Compound, Method, Remark, Static dielectric constant ε_0
a-Si34.7Al4.3O31.1N29.9, ML-r2SCAN, a learned potential made the glass, 6.57
a-Sc12.4Y12La10.8Nb3.5O61.4, ML-r2SCAN, a learned potential made the glass, 22.2
a-GeTeSe (atomic ratio Ge:Te:Se = 11:35:54), ML-r2SCAN, a learned potential made the glass, 17.2
a-Ga31.2Zn6.8Mg4.2O57.8, ML-r2SCAN, a learned potential made the glass, 11.3
"a-CoSiH (atomic ratio Co:Si:H = 21:40:39, density 2.491 g/cm³)", ML-r2SCAN, a learned potential made the glass, 15.8
a-Sn15.3In13.8Y6.7Zn1.5O62.8, ML-r2SCAN, a learned potential made the glass, 16.0
a-GeAsSe (atomic ratio Ge:As:Se = 25:48:27), ML-r2SCAN, a learned potential made the glass, 14.9
a-GeSiAsTe (atomic ratio Ge:Si:As:Te = 29:4:30:37), ML-r2SCAN, a learned potential made the glass, 21.7
"a-SH (atomic ratio S:H = 71:29, density 1.896 g/cm³)", ML-r2SCAN, a learned potential made the glass, 5.55
a-P22Hf4.3Y3.1Zn1.2O69.4, ML-r2SCAN, a learned potential made the glass, 6.48
amorphous Zr46Sc29Ta25 oxide, ML-r2SCAN, a learned potential made the glass, 22.2
amorphous Cr61B28Nb8Si3 oxide, ML-r2SCAN, a learned potential made the glass, 9.5
amorphous Sc53Y47 oxide, ML-r2SCAN, a learned potential made the glass, 19.5
(SiO2)0.561(La2O3)0.17(ZrO2)0.269 glass, ML-r2SCAN, a learned potential made the glass, 13.2
a-PbSe (atomic ratio Pb:Se = 45:55), ML-r2SCAN, a learned potential made the glass, 27.7
a-Zr18.8Hf8.1Ta5.5O67.6, ML-r2SCAN, a learned potential made the glass, 22.0